Machine-learning estimates, not calculations

1. Pm-3m TiRu(110) on I222 Ag2BaSnS4(010): surrogate r²SCAN+rVV10 (remark: this method failed a lab check: work of separation) ideal work of separation 2.47 J m-2
2. AgLaOS(001) grown on tetragonal GeO2(100): surrogate r²SCAN+rVV10 ideal work of separation 0.59 J m-2
3. TbZn(110) grown on SrHg(110): surrogate r²SCAN+rVV10 ideal work of separation 1.59 J m-2
4. Y6WO12(11-20) grown on rhombohedral MoS2(0001): surrogate r²SCAN+rVV10 ideal work of separation 0.44 J m-2